Surrogate-model predictions

F-43m TiCoSb(110) on Cmc21 BaZnF4(010); surrogate r2SCAN+rVV10; separation work 0.78 J m⁻²
film of Ti3AlC(111) on Ag(111); surrogate r2SCAN+rVV10; separation work 3.08 J m⁻²
film of PtSi(100) on Ta(110); surrogate r2SCAN+rVV10; separation work 4.22 J m⁻²
film of Pt3Ge2(100) on HfSe3(001); surrogate r2SCAN+rVV10 (remark: this method failed a lab check: work of separation); separation work 1.34 J m⁻²
film of AuBr(001) on Ge(111); surrogate r2SCAN+rVV10; separation work 0.41 J m⁻²
I4/m Ti5Te4(110) on Cmcm YGe(111); surrogate r2SCAN+rVV10; separation work 1.03 J m⁻²
film of NbIr(110) on BaAgP(10-10); surrogate r2SCAN+rVV10 (remark: this method failed a lab check: work of separation); separation work 2.13 J m⁻²
film of WC(11-20) on CoGa(110); surrogate r2SCAN+rVV10; separation work 3.89 J m⁻²
film of Cu2CdSiS4(010) on LaOS(110); surrogate r2SCAN+rVV10; separation work 0.77 J m⁻²
ThO2(111)/La(111) interface; surrogate r2SCAN+rVV10 (remark: this method failed a lab check: a work of adhesion's change between two substrates); ideal work of separation (W_sep) 1.12 J m⁻²
film of ZrS3(001) on SrSb2O6(10-11); surrogate r2SCAN+rVV10; separation work 0.33 J m⁻²
Co(0001) on VC(110) (rock salt structure); surrogate r2SCAN+rVV10 (remark: this method has passed no lab check, and failed one on pairs that react); ideal work of separation (W_sep) 4.72 J m⁻²